crystal	space group	theory	shear modulus [GPa]
MnRhSn4	I422	ML-r2SCAN meta-GGA	51